| Compound | Space group | Theory | Formation energy with SOC [eV per atom] |
|---|---|---|---|
| Ir2CrZr8 | No. 12 | ML-r2SCAN | -0.37 |
| Y2GeCl2 | No. 36 | ML-r²SCAN+rVV10 | -1.95 |
| BSbP3 | No. 12 | ML-r²SCAN+rVV10 | -0.03 |
| Zn2Ga2Bi | No. 139 | ML-r2SCAN | 0.12 |
| Eu3Rh4Ge4 | No. 217 | ML-r2SCAN | -0.85 |
| Sn6SbSe3Te2 | No. 12 | ML-r²SCAN+rVV10 | -0.27 |
| H10C10I3N4Cl3 | P2/c | ML-r²SCAN+rVV10 | -0.06 |
| Gd12Nb3VO28 | No. 12 | ML-r2SCAN | -3.55 |
| ZrTiMoO6 | Pnma | ML-r²SCAN+U | -3.02 |
| Sc3AgAl3Ge2 | P-62m | ML-r2SCAN | -0.61 |
| Pt4PdB4 | No. 2 | ML-r2SCAN | -0.21 |
| C16H10F4Br2N6O2 | No. 2 | ML-r²SCAN+rVV10 | -0.27 |
| Rb3CaBi2P4Pd | P2/m | ML-r2SCAN | -0.57 |
| Y3Zn8Ga2Pt3 | No. 109 | ML-r2SCAN | -0.65 |
| Eu3Si2As4 | No. 14 | ML-r²SCAN+rVV10 | -1.07 |
| La2GeNi8 | P4/mmm | ML-r2SCAN | -0.14 |
| BiAuTe2 | No. 160 | ML-r2SCAN | -0.02 |
| Zr3Zn9InGe2 | R3 | ML-r2SCAN | -0.27 |
| Pb7CuSn24Te32 | R3m | ML-r2SCAN | -0.28 |
| Ti2VIr2PdAl2 | No. 115 | ML-r2SCAN | -0.91 |
| Y2Cd2Ge3Bi2Te7 | C2/c | ML-r2SCAN | -0.57 |
| CaMnHfN3 | No. 11 | ML-r2SCAN | -1.29 |
| Pd8Bi2Sb | C2/m | ML-r2SCAN | -0.24 |
| Nb2Mn3Ru | R-3m | ML-r2SCAN | -0.12 |